# Surrogate-model predictions

PtZnIr [P4/nmm] was studied in ML-r2SCAN, where its ε2 at 3 eV excluding the intraband (Drude) term equals 14.6.